At the ML-r²SCAN with HSE06 band edges level, the ditungsten boride–AlGaSb$_{2}$(110) interface (remark: this method failed a lab check) shows an electron barrier of 0.27 eV.

According to ML-r²SCAN with HSE06 band edges, the Hf$_{4}$CuSi$_{4}$–4H-SiC(0001) interface (remark: this method failed a lab check) has an electron barrier of 1.01 eV.

At the ML-r²SCAN with HSE06 band edges level, the VRh$_{3}$–zinc selenide (001) interface (remark: this method failed a lab check) shows an electron barrier of 1.33 eV.

At the ML-r²SCAN with HSE06 band edges level, the hafnium dihydride–indium phosphide (001) interface (remark: this method failed a lab check) shows an electron barrier of 0.22 eV.

At the ML-r²SCAN with HSE06 band edges level, the YZn–β-Ga$_{2}$O$_{3}$(100) interface (remark: this method failed a lab check) shows an electron barrier of 0.03 eV.

According to ML-r²SCAN with HSE06 band edges, the Sc$_{3}$Si$_{5}$–zinc oxide (000$\bar{1}$) interface (remark: this method failed a lab check) has an electron barrier of -0.17 eV.

At the ML-r²SCAN with HSE06 band edges level, the palladium diarsenide–zinc oxide (0001) interface (remark: this method failed a lab check) shows an electron barrier of -0.17 eV.

At the ML-r²SCAN with HSE06 band edges level, the rhodium silicide–AlGaN$_{2}$(000$\bar{1}$) interface (remark: this method failed a lab check) shows an electron barrier of 1.53 eV.

At the ML-r²SCAN with HSE06 band edges level, the BaSi$_{6}$–silicon(001) interface, with interfacial Sr (remark: this method failed a lab check) shows an electron barrier of 0.39 eV.

According to ML-r²SCAN with HSE06 band edges, Mo5Si3 on ZnO(000-1) (remark: this method failed a lab check) has an electron barrier of -0.08 eV.

According to ML-r²SCAN with HSE06 band edges, the AuGa–4H-SiC(0001) interface (remark: this method failed a lab check) has an electron barrier of 1.51 eV.

According to ML-r²SCAN with HSE06 band edges, the TiRe–indium arsenide (110) interface (remark: this method failed a lab check) has an electron barrier of -0.53 eV.

At the ML-r²SCAN with HSE06 band edges level, the gadolinium diboride–InGaP$_{2}$(001) interface (remark: this method failed a lab check; 4f levels left out) shows an electron barrier of 0.57 eV.

At the ML-r²SCAN with HSE06 band edges level, ZrRu2 on Si(110), with segregated Ge (remark: this method failed a lab check) shows an electron barrier of 0.44 eV.

According to ML-r²SCAN with HSE06 band edges, the PtSb–silicon(001) interface, with interfacial Ga (remark: this method failed a lab check) has an electron barrier of 0.71 eV.

According to ML-r²SCAN with HSE06 band edges, the Zr$_{2}$Cu–β-Ga$_{2}$O$_{3}$(100) interface (remark: this method failed a lab check) has an electron barrier of 0.09 eV.

At the ML-r²SCAN with HSE06 band edges level, TaPt3 on GaAs(001) (remark: this method failed a lab check) shows an electron barrier of 0.65 eV.

At the ML-r²SCAN with HSE06 band edges level, the Zr$_{6}$FeAl$_{2}$–indium phosphide (110) interface (remark: this method failed a lab check) shows an electron barrier of 0.27 eV.

According to ML-r²SCAN with HSE06 band edges, MoP on Ga2AsSb(001) (remark: this method failed a lab check) has an electron barrier of 0.18 eV.

At the ML-r²SCAN with HSE06 band edges level, the niobium ditelluride–AlGaN$_{2}$(0001) interface (remark: this method failed a lab check) shows an electron barrier of 0.94 eV.

According to ML-r²SCAN with HSE06 band edges, the LaIr$_{2}$–germanium(110) interface (remark: this method failed a lab check) has an electron barrier of 0.56 eV.

At the ML-r²SCAN with HSE06 band edges level, the Pd$_{2}$B–silicon(001) interface (remark: this method failed a lab check) shows an electron barrier of 0.58 eV.

At the ML-r²SCAN with HSE06 band edges level, the palladium silicide–AlGaAs$_{2}$(001) interface (remark: this method failed a lab check) shows an electron barrier of 1.03 eV.

According to ML-r²SCAN with HSE06 band edges, the chromium monoboride–zinc telluride (110) interface (remark: this method failed a lab check) has an electron barrier of 0.93 eV.